Estimates from a network trained on simulations for materials that may not exist

Compound & Space group & Functional & Remark & Result \\
\hline
Sr0.5Pb0.5Hf0.75Sn0.25O3/BaZr0.75Sn0.25O3 on BaHf0.25Sn0.75O3(001) & - & an ML model of a dielectric-dependent hybrid + spin-orbit coupling & this method failed a lab check & conduction band offset (BaZr₀.₇₅Sn₀.₂₅O₃ relative to Sr₀.₅Pb₀.₅Hf₀.₇₅Sn₀.₂₅O₃) 0.24 eV \\
Pd(111) on Mo-ended Mo3Si(110) (A15 structure) & - & ML-r2SCAN+rVV10 & this method failed a lab check & ideal work of separation 4.78 J m-2 \\
CsCu₃ & R3̄m & ML-DFT-r2SCAN & - & formation enthalpy 0.18 eV per atom \\
monolayer arsenene on Au(110) & - & ML-r2SCAN+rVV10 with HSE06 band edges & this method failed a lab check & Schottky barrier height for electrons 0.65 eV \\
Zn₁₆S₁₅ & I4̄3m & ML-DFT-r2SCAN & without LO-TO splitting & top zone-centre optical mode 344 cm-1 \\
Ba₂CrNbO₇ & C2/m & ML-r2SCAN+U & without LO-TO splitting & top zone-centre optical mode 900 cm-1 \\
Sr₃Te₂O₉ & C2/c & ML-r2SCANh & - & low-frequency dielectric constant 18.6 \\
Lu₄Mn₃Zn₃Bi₂O₁₈ & R3 & ML-DFT-r2SCAN & - & hole effective mass m_p* 4.2 m0 \\